Estimated by a model fitted to DFT

Q: What does ML-estimated r²SCAN+rVV10 give for hexagonal ScB2(11-20) on top of orthorhombic Sc2S3(001) (remark: this method failed a lab check: work of separation)?
A: The work of separation is 1.79 J/m².

Q: What does ML-estimated r²SCAN+rVV10 give for monoclinic HfTe3(001) on top of cubic VN(100)?
A: The work of separation is 1.07 J/m².

Q: What does ML-estimated r²SCAN+rVV10 give for a Sr(001) coating on TaN(11−20) (ε-TaN type) (remark: this method has passed no lab check, and failed one on pairs that react)?
A: The work of separation is 1.9 J/m².

Q: What does ML-estimated r²SCAN+rVV10 give for Na(110) on ReB2(11−20) (rhenium diboride structure) (remark: this method has passed no lab check, and failed one on pairs that react)?
A: The work of separation is 1.83 J/m².

Q: What does ML-estimated r²SCAN+rVV10 give for Fm-3m Al(111) on Pm-3m Na3OCl(110) (remark: this method failed a lab check: work of separation)?
A: The work of separation is 0.68 J/m².

Q: What does ML-estimated r²SCAN+rVV10 give for α-Ta(110) on top of orthorhombic LaInO3(100) (remark: this method failed a lab check: work of separation)?
A: The work of separation is 3.27 J/m².

Task: estimate the ML-estimated r²SCAN+rVV10 result for AlB2-type ThNi2(10-10) on top of trigonal AgScSe2(10-14) (remark: this method failed a lab check: work of separation).
Answer: work of separation 2.25 J/m²

Task: estimate the ML-estimated r²SCAN+rVV10 result for tetragonal Si3Ge(112) [diamond structure (110)] on top of tetragonal AlGaAs2(100) [zincblende (110)].
Answer: work of separation 2.39 J/m²